# Surrogate-model predictions for materials that may not exist

[ML-r2SCAN] Re solute in Cu at 500 K: free energy of segregation to grain boundaries = -0.26 eV
[ML-r2SCAN] Zr solute in Al at 500 K: free energy of segregation to grain boundaries = -0.45 eV
[ML-r2SCAN] Hg solute in Cu at 400 K: free energy of segregation to grain boundaries = -0.55 eV
[ML-r2SCAN] V solute in W at 600 K: free energy of segregation to grain boundaries = -0.18 eV